Task: estimate the ML-r²SCAN result for Ca2TaTe4 [P1].
Answer: enthalpy of formation -1.16 eV/atom

Q: What does an ML model of a learned potential give for Si31.8Ti4.1Y1.5O39.4N23.1 glass?
A: The ρ is 2.80 g/cm³.